Machine-learning estimates, not calculations

{"compound": "ZB gallium arsenide", "system": "complex formed by chlorine substituting for arsenic and tantalum substituting for gallium", "method": "surrogate HSE06", "complex binding energy (Fermi level in the middle of the gap, isolated defects minus complex) [eV]": 0.33}
{"compound": "wurtzite gallium nitride", "space_group": "P6_3mc", "system": "complex formed by interstitial gallium and interstitial lithium", "method": "surrogate HSE06", "complex binding energy (Ga(i)• + Li(i)• + 2 e⁻ -> (Ga(i)-Li(i))×, isolated defects minus complex) [eV]": 0.39}
{"compound": "diamond (carbon)", "system": "complex formed by a substitutional nitrogen impurity and interstitial nitrogen", "method": "ML-HSE06", "complex binding energy (neutral defects, isolated defects minus complex) [eV]": 4.24}
{"compound": "zinc blende indium phosphide", "system": "complex formed by boron substituting for indium and nitrogen substituting for phosphorus", "method": "ML-predicted HSE06", "complex binding energy (neutral defects, isolated defects minus complex) [eV]": -0.3}
{"compound": "3C-silicon carbide", "system": "complex formed by chlorine substituting for carbon and a silicon vacancy", "method": "surrogate HSE06", "complex binding energy (Cl(C)• + V(Si)′ -> (Cl(C)-V(Si))×, isolated defects minus complex) [eV]": 5.05}
{"compound": "2H-tungsten diselenide", "system": "complex formed by tin substituting for tungsten and a selenium vacancy", "method": "ML-estimated HSE06", "complex binding energy (Sn(W)× + V(Se)× -> (Sn(W)-V(Se))×, isolated defects minus complex) [eV]": 0.63}
{"compound": "wurtzite AlN", "space_group": "P63mc", "system": "B on Al's site next to Lu on Al's site", "method": "ML-predicted HSE06", "complex binding energy (Fermi level in the middle of the gap, isolated defects minus complex) [eV]": 0.31}
{"compound": "θ-alumina", "system": "complex formed by sodium substituting for aluminum and tungsten substituting for aluminum", "method": "surrogate HSE06", "complex binding energy (Na(Al)′′ + W(Al)• -> (Na(Al)-W(Al))′, isolated defects minus complex) [eV]": 1.17}
{"compound": "ferroelectric orthorhombic hafnium oxide", "system": "complex formed by sulfur substituting for oxygen and scandium substituting for hafnium", "method": "ML-HSE06", "complex binding energy (S(O)× + Sc(Hf)′ -> (S(O)-Sc(Hf))′, isolated defects minus complex) [eV]": 0.22}
{"compound": "zinc blende gallium phosphide", "space_group": "F-43m", "system": "complex formed by lanthanum substituting for gallium and silicon substituting for gallium", "method": "estimated HSE06", "complex binding energy (La(Ga)× + Si(Ga)• -> (La(Ga)-Si(Ga))•, isolated defects minus complex) [eV]": 0.16}
{"compound": "hafnon (hafnium silicate)", "system": "complex formed by bromine substituting for oxygen and titanium substituting for silicon", "method": "ML-predicted HSE06", "complex binding energy (Br(O)•• + Ti(Si)• -> (Br(O)-Ti(Si))•••, isolated defects minus complex) [eV]": 0.82}
{"compound": "diamond cubic Si", "space_group": "Fd-3m", "system": "Se on Si's site next to interstitial Cu", "method": "ML-HSE06", "complex binding energy (Se(Si)× + Cu(i)• -> (Se(Si)-Cu(i))•, isolated defects minus complex) [eV]": 0.64}
{"compound": "boron nitride", "space_group": "F-43m", "system": "complex formed by antimony substituting for boron and interstitial beryllium", "method": "ML-HSE06", "complex binding energy (Sb(B)× + Be(i)• -> (Sb(B)-Be(i))•, isolated defects minus complex) [eV]": 1.73}
{"compound": "2H-molybdenum disulfide", "system": "complex formed by strontium substituting for molybdenum and interstitial hydrogen", "method": "ML-predicted HSE06", "complex binding energy (Sr(Mo)′ + H(i)• -> (Sr(Mo)-H(i))×, isolated defects minus complex) [eV]": 1.12}
{"compound": "rock salt magnesium oxide", "system": "complex formed by manganese substituting for magnesium and phosphorus substituting for magnesium", "method": "ML-HSE06", "complex binding energy (Mn(Mg)•• + P(Mg)••• -> (Mn(Mg)-P(Mg))•••••, isolated defects minus complex) [eV]": -1.49}
{"compound": "tungstenite (tungsten disulfide)", "space_group": "P6_3/mmc", "system": "complex formed by iron substituting for tungsten and a sulfur vacancy", "method": "ML-estimated HSE06", "complex binding energy (Fe(W)′′ + V(S)× -> (Fe(W)-V(S))′′, isolated defects minus complex) [eV]": 0.41}